Estimates, from a fitted model

# ML-estimated band gap [electron-volts]; ML-estimated Debye temperature [K]
KSb(SeO4)2, 4.0 263
Dy2SiGe2Se6O, 1.7 215
B6H6, 6.9 373
BaMg0.25Eu1.75P2, 0.79 233
YIO (P4/nmm), 4.7 224
V2Ag2Sb2F11, 2.7 236
InEu2AsSe5 (Cmc21), 1.6 196
Eu3AsI3, 1.7 155
SrBiGaB2O2.8S4.2, 2.6 257
Er3.96Gd0.04Ge2S3O7 (I41/amd), 3.4 366
NaBa0.95Sr0.05B5O9, 4.5 400
CaV4Cl2O7, 1.4 388
Sn0.98Nb0.02O2, 3.9 554
Cs2Ag0.6Na0.4AuCl6, 1.7 139
Nd2EuBrO4, 2.6 295
CsDyS1.7O0.3, 3.4 230
K2Ga2SiS6, 3.6 247
Tm0.98Co0.02VO4, 3.5 421
Sr0.9Ba0.1ReH9, 3.7 305
InHg4As3.1Br2.9, 1.7 134
ErH3, 2.6 424
Sr0.08Ca0.92S, 4.4 423
Rb0.19Cs0.81CoI3 (Pnma), 2.2 106
Au2S3, 1.3 165
Si0.2Te0.16Pb0.8Se0.84, 0.71 163
Na2SrCl4, 7.6 259
Cs2LiGaBr6, 4.0 133
Na5(NO4)Se, 3.9 359
NaTaS2, 1.3 356
KNiI3 (P63/mmc), 1.5 125
Ba3CdPtO6, 2.5 312
Mg0.97Ga1.9Al0.08O4, 5.5 626